Estimated by a model fitted to DFT

Formula; Method; Remark; Work of separation per unit area [J/m^2]
orthorhombic V3B4 (001)/tetragonal Sr4P2O (101) interface; surrogate r²SCAN+rVV10; this method failed a lab check: work of separation; 1.44